formula; symmetry; system; functional; remark; result
a-SiO2-Ta2O5-P2O5-Al2O3 (molar ratio 69.3:14.4:13.1:3.3); -; -; ML-r²SCAN+rVV10; a learned potential made the glass; formation energy -2.84 eV/atom
rock-salt NaI(100) contacted by rhombohedral Bi4Se3(0001); -; -; ML-r²SCAN+rVV10 with HSE06 band edges; this method failed a lab check; electron barrier 2.72 eV
samarium rhodium germanide SmRh3Ge2; #74; -; ML-DFT-r2SCAN; -; shear modulus 84 GPa
As2 Mn1 Se3; #63; -; ML-DFT-r2SCAN; -; formation energy -0.32 eV per atom
Mo(110) on BiOCl(001) (matlockite structure); -; -; ML-r²SCAN+rVV10 with HSE06 band edges; -; electron barrier -0.10 eV
NaIrAs; P213; -; ML-DFT-r2SCAN; -; shear modulus 21.5 GPa
TiIr on O-terminated diamond(001); -; -; ML-r²SCAN with HSE06 band edges; this method failed a lab check; electron barrier 3.23 eV
Nb2 O12 Sr4 Ti1 W1; #1; -; ML-DFT-r2SCAN; -; bulk modulus 179 GPa
potassium lithium titanium phosphide K2LiTiP7; #14; -; ML-r²SCAN+rVV10; -; mean electron effective mass 3.2 electron masses
TaN(110)–1L Bi2Te3 interface; -; -; ML-r²SCAN+rVV10 with HSE06 band edges; this method failed a lab check; electron barrier -0.68 eV
Ge1 Mg1 N2; #8; carriers: electrons; ML-HSE06 with spin-orbit coupling where it matters; -; mean electron effective mass 0.263 electron masses
F1 Mn3 O5; #12; -; ML-DFT-HSE06; -; estimated band gap 0.09 eV
ZnO/In0.0625Al0.75Ga0.1875N interface, (10−10) orientation, at the in-plane lattice constant of AlN; -; -; ML-HSE06 with spin–orbit coupling; this method failed a lab check; electron barrier from the first layer into the second 1.05 eV
cadmium indium sulfide CdIn2S4; #82; -; ML-DFT-HSE06; -; electronic permittivity 5.22
intermetallic Mn3Ni; #221; neutral vacant Ni site, Ni-rich chemical potentials; ML-DFT-r2SCAN; -; formation energy 2.21 eV
strontium chromium sulfide Sr3CrS6; #36; -; ML-DFT-HSE06; -; electronic permittivity 6.03
Ag1 Au1 Ge1 S4 Sn1; #5; -; ML-r²SCAN+rVV10; -; hole mass 0.79 m_e
a-Ta0.69Y0.31O2.19; -; -; ML-r²SCAN+rVV10; a learned potential made the glass; density 7.23 g/cm³
BiRhSe; P213; F on Se's site; ML-DFT-HSE06; further charges may be stable; transition level above valence band (+1/0) 0.68 eV
ZnHf2O5; Cmcm; Nb on Hf's site; ML-DFT-HSE06; further charges may be stable; transition level above valence band (+1/0) 3.82 eV
Si(110)–Mo8P5 interface; -; -; ML-r²SCAN with HSE06 band edges; this method failed a lab check; electron barrier 0.52 eV
diamond(111)–Ti5Ge3 interface; -; -; ML-DFT-r2SCAN; -; interface energy 2.99 J/m²
Ti(0001)/BaO(001) (rock salt type); -; -; ML-r²SCAN+rVV10; this method failed a lab check; work of separation 1.61 J/m²
InAlAs2(110)–GdSi2 interface; -; -; ML-r²SCAN with HSE06 band edges; "this method failed a lab check; 4f levels left out"; electron barrier 0.50 eV